However they are worded, all statements below give machine-learned estimates of the named method's results, not calculations or measurements. Some random noise has been added.

If ML-HSE06 is used for substitutional As on the O site adjacent to the Be-on-Sn substitution in SnO2 (P42/mnm) (remark: all defects neutral), the resulting defect-pair binding energy is 5.0 eV.
In this work, the binding energy (cost of moving the two defects far apart, all species neutral) for Zn at an interstitial site and Li substituting for B in adjacent positions in the BN (P63/mmc) lattice at the ML-HSE06 level is 8.1 eV.
Within the ML-HSE06 approximation, the binding energy (cost of moving the two defects far apart, all species neutral) for the Ta_W substitutional defect and B occupying one W site on neighbouring sites in monolayer WSe2 takes the value about 0.9 eV.
Density functional theory with ML-HSE06 puts the binding energy (drop in energy from two distant neutral defects to one neutral pair) for Sb occupying one Ga site and a single Li interstitial side by side in zinc-blende GaAs at about 0.3 eV.
The ML-HSE06 number for the pair binding strength (energy by which the neutral pair lies below its separate neutral constituents) of the 1NN complex of one Mn atom in place of a host Ga atom with N occupying one P site in zinc-blende GaP is 0.36 eV.
The pair binding energy (energy of the isolated neutral defects minus that of the neutral pair) that ML-HSE06 assigns to the Al_i defect with interstitial H as its nearest neighbour in θ-Al2O3 is about 2.3 eV.
